Approximate values from a learned model (not simulated directly)

SrIn5Si [P422]; ML-r2SCAN meta-GGA; crystal density: 6.0 g/cm3
aluminum gallium tin germanide Al<sub>3</sub>Ga<sub>9</sub>SnGe<sub>4</sub> [P-3]; ML-r2SCAN meta-GGA; crystal density: 5.2 g/cm3
La-Mg-Zn compound La<sub>2</sub>MgZn<sub>3</sub> [P6<sub>3</sub>/mmc]; ML-r2SCAN meta-GGA; crystal density: 6.0 g/cm3
Li-Pb-Bi compound Li<sub>6</sub>PbBi [P4/mmm]; ML-r²SCAN+rVV10; crystal density: 5.1 g/cm3
barium titanium nitride Ba<sub>6</sub>Ti<sub>6</sub>N<sub>11</sub> [Pbam]; ML-r2SCAN meta-GGA; crystal density: 5.4 g/cm3
CoW<sub>2</sub>Sb<sub>2</sub>O<sub>10</sub> [C2/c]; ML-r²SCAN+U; crystal density: 6.9 g/cm3
mercury nickel copper fluoride HgNiCuF<sub>6</sub> [P2<sub>1</sub>/c]; ML-r2SCAN meta-GGA; crystal density: 6.4 g/cm3
La2ZnGa2 [C2/m]; ML-r2SCAN meta-GGA; crystal density: 6.5 g/cm3
Y-Ag-Cd compound YAg<sub>2</sub>Cd<sub>2</sub> [C2/m]; ML-r2SCAN meta-GGA; crystal density: 8.2 g/cm3
Mg-Nb-Au compound Mg<sub>4</sub>Nb<sub>2</sub>Au<sub>5</sub> [P2/m]; ML-r2SCAN meta-GGA; crystal density: 11 g/cm3
NaZr<sub>2</sub>NS<sub>2</sub> [P-3m1]; ML-r2SCAN meta-GGA; crystal density: 4.7 g/cm3
Sr3TlZn4Pt4 [R3m]; ML-DFT (PBEsol); crystal density: 10 g/cm3
Hf<sub>3</sub>Zr<sub>4</sub>SiO<sub>16</sub> [P-4]; ML-HSE06 hybrid DFT; crystal density: 7.5 g/cm3
Na<sub>2</sub>Cu<sub>3</sub>AgP<sub>3</sub>Se<sub>12</sub> [Cc]; ML-r²SCAN+rVV10; crystal density: 4.5 g/cm3
iron bismuth oxide Fe<sub>6</sub>BiO<sub>12</sub> [R-3]; ML-r2SCAN meta-GGA; crystal density: 6.1 g/cm3
Cd<sub>3</sub>(GaF<sub>4</sub>)<sub>2</sub>F<sub>4</sub> [R-3]; ML-HSE06+D3; crystal density: 5.5 g/cm3